Estimates, from a fitted model

# ML-estimated atomic volume [Å³ per atom]; ML-estimated room-temperature thermal conductivity [W/(m K)]; ML-estimated Debye temperature [kelvins]; ML-estimated shear modulus [GPa]; ML-estimated enthalpy of formation from the elements [eV/atom]
Cs$_4$CdBr$_6$ [R-3c] 40.1, 0.372, 110, 6.4, -1.86
Mg$_2$S 19.91, 37.9, 440, 27.2, -1.06
Hf0.95Zr0.05N 11.58, 57, 440, 169, -1.94
NaSm$_2$Ag$_3$Se$_5$ 24.3, 0.64, 210, 22.6, -1.22
Nb11Sn6Ge4 18.55, 9.6, 340, 75, -0.35
Mn$_2$AlC$_4$ 9.75, 15.1, 600, 84, 0.05
AlGe5Sb2H15Cl4 17.10, 1.38, 180, 5.8, -0.22
Yb$_2$H$_4$Pd 11.77, 3.49, 270, 32.1, -0.66